Machine-learning estimates, not calculations

Within ML-HSE06, the nearest-neighbour pair of a vacant Si site and Ag substituting for Ge in zinc-blende SiGe in F-43m (an ordered alloy) (remark: shallow levels aren't counted) is found to have a 0/-1 thermodynamic level (from VBM) of 0.33 eV.
Within ML-predicted HSE06, the nearest-neighbour pair of P occupying one Zr site and W substituting for Zr in monoclinic ZrO2 in P21/c (remark: shallow levels aren't counted) is found to have a E(+2/+1) − E_VBM of 3.55 eV.
The nearest-neighbour pair of Sn at a site normally held by C and an interstitial Cr atom in diamond (C) was studied in estimated HSE06 (remark: shallow levels aren't counted), where its E(+2/+1) − E_VBM equals 1.73 eV.
Within estimated HSE06, the 1NN complex of Fe substituting for Ge with the Na_Ge substitutional defect in alpha-quartz GeO2 (remark: shallow levels aren't counted) is found to have a E(-2/-3) − E_VBM of 3.72 eV.
Within ML-predicted HSE06, a complex of a vacancy on the O sublattice and one Fe atom in place of a host Si atom at nearest-neighbour separation in α-quartz SiO2 (remark: shallow levels aren't counted) is found to have a location of ε(0/-1) above the valence band edge of 3.91 eV.
Within ML-predicted HSE06, the Ta_Hf-Ti_Hf complex in monoclinic HfO2 in P21/c (remark: shallow levels aren't counted) is found to have a transition level above valence band (+1/0) of 3.48 eV.
Within ML-estimated HSE06, one In atom in place of a host Ca atom next to substitutional Sb on the Ca site in fluorite CaF2 (remark: shallow levels aren't counted) is found to have a location of ε(+2/0) above the valence band edge of 6.04 eV.
Within estimated HSE06, a Na atom occupying a Ga site paired with interstitial Li in wurtzite GaN (remark: shallow levels aren't counted) is found to have a transition level above valence band (0/-1) of 0.62 eV.
Titanium substituting for indium next to tungsten substituting for indium in bixbyite In2O3 was studied in surrogate HSE06 (remark: shallow levels aren't counted), where its ε(+4/+3) referenced to the valence band edge equals 2.37 eV.
The S_O-Li_i complex in hexagonal La2O3 was studied in ML-HSE06 (remark: shallow levels aren't counted), where its transition level above valence band (+5/+3) equals 1.36 eV.
The Hf_In-S_P pair in zinc-blende InP was studied in estimated HSE06 (remark: shallow levels aren't counted), where its thermodynamic +2/+1 level above the valence band equals 1.29 eV.
Within estimated HSE06, N on O's site next to Re on Al's site in rhombohedral perovskite LaAlO3 (remark: shallow levels aren't counted) is found to have a position of the +3/+2 level above the VBM of 2.24 eV.
A nearest-neighbor pair of P substituting for Ga and Lu on the Ga site in monoclinic Ga2O3 was studied in surrogate HSE06 (remark: shallow levels aren't counted), where its +2/0 level relative to the VBM equals 3.62 eV.
Titanium at a silicon site beside a Cu_C substitution in 3C-SiC was studied in ML-HSE06 (remark: shallow levels aren't counted), where its ε(-1/-2) above the valence band maximum equals 1.77 eV.
Ti on B's site next to interstitial Co in bulk hexagonal BN was studied in surrogate HSE06 (remark: shallow levels aren't counted), where its ε(+2/+1) referenced to the valence band edge equals 1.61 eV.
Within surrogate HSE06, a nearest-neighbor pair of Na in place of one Al atom and B in place of one Al atom in α-Al2O3 (remark: shallow levels aren't counted) is found to have a location of ε(-1/-2) above the valence band edge of 2.05 eV.
Within ML-predicted HSE06, a nearest-neighbor pair of a F_i interstitial and a Be_Ga substitution in zinc-blende GaSb (remark: shallow levels aren't counted) is found to have a (0/-2) level measured from the valence band maximum of 0.43 eV.
The Na_Mo-Se_S complex in bulk 2H-MoS2 was studied in ML-predicted HSE06 (remark: shallow levels aren't counted), where its (-1/-2) level measured from the valence band maximum equals 0.76 eV.
The H_i defect immediately neighbouring Mg at a site normally held by W in bulk 2H-WSe2 was studied in estimated HSE06 (remark: shallow levels aren't counted), where its thermodynamic charge transition level (-1/-2) from the valence band equals 0.77 eV.
The C_Si-P_Si pair in zircon, ZrSiO4 was studied in ML-estimated HSE06 (remark: shallow levels aren't counted), where its location of ε(-1/-3) above the valence band edge equals 6.09 eV.
Within ML-estimated DFT-HSE06, a pair made of vanadium in an interstitial position and In at the Zn position in wurtzite ZnO in P6₃mc, No. 186 (remark: shallow levels aren't counted) is found to have a transition level above valence band (+4/+3) of 0.74 eV.
The P_Si-Li_i pair in Si2N2O in Cmc21 was studied in ML-HSE06 (remark: shallow levels aren't counted), where its energy of the 0/-2 transition above the valence band top equals 5.18 eV.
Within surrogate HSE06, the Li-on-Si substitution in the first coordination shell of O occupying one N site in β-Si3N4 (remark: shallow levels aren't counted) is found to have a -1/-2 level, VBM-referenced of 1.71 eV.